Rough figures, taken from calculations and perturbed at random

monoclinic HfO2, C on O's site next to Zr on Hf's site by approximate HSE06 → E(+1/-2) − E_VBM 3.34 eV
diamond cubic Si (space group Fd-3m), P occupying one Si site and C at an interstitial site on neighbouring sites by approximate HSE06 → transition level above valence band (+1/0) 0.32 eV
C (space group Fd-3m), germanium on the carbon site beside substitutional beryllium on the carbon sublattice by approximate HSE06 → 0/-1 charge-state transition energy above the VBM 4.1 eV
2H-MoS2, nearest-neighbor pair of a S vacancy and Re replacing a Mo atom by approximate HSE06 → energy of the +1/0 transition above the valence band top 0.95 eV